Every entry in this file is a machine-learned estimate of what the listed functional would return, not a calculated or measured result. Some random noise has been added.

Surrogate r2SCAN relaxed interfacial work of separation for Hf-ended aluminium diboride-type HfB2(0001) coated with CuAu(101), with Al impurities at 5.2e14 cm⁻² at the boundary (remark: not checked against measurements): 3.3 J/m².
Note on the NiAl(110)/Sc2O3(110) (bixbyite structure) interface with an amount of S equivalent to 0.17 ML (remark: not checked against measurements): relaxed work of separation (cost per unit area of detaching the film, with the impurity on the more favourable face) with surrogate r2SCAN is 0.49 J/m².
The surrogate r2SCAN+rVV10 result for the impurity-modified work of separation of rock salt-type TaC(110) coated with La(111), with B impurities at 7.1e14 cm⁻² at the boundary (remark: this method has passed no lab check, and failed one on pairs that react) is 3.5 J/m2.
The relaxed film-substrate work of separation for Pb(001) on Ti-ended Ti2AlC(0001) (211 MAX structure) with 7.2 atoms of C per square nanometre where the two meet (remark: not checked against measurements), according to surrogate r2SCAN, is about 1.5 J/m2.
We consider Tl(0001)/ruthenium diboride-type OsB2(110) with B at 4.5 atoms per nm² between film and substrate (remark: not checked against measurements), for which the surrogate r2SCAN work of separation (relaxed, with the impurity staying on whichever surface gives the lower energy) is 1.04 J/m².
For a system consisting of an overlayer of Pd(111) on PdCoO2(01-12) (delafossite structure) with 1.3e15 atoms/cm² of Mg at the buried interface (remark: not checked against measurements), the surrogate r2SCAN film-substrate work of separation (including relaxation, with the impurity remaining on the surface where it is more stable) is 2.53 J/m2.
The surrogate r2SCAN relaxed separation work (lower of the values for leaving the impurity on the film or on the substrate) for Ta3N5(110) (pseudobrookite structure) covered first with an amount of S equivalent to 2/3 ML and then with Cu(001) (remark: not checked against measurements) is 0.2 J/m2.
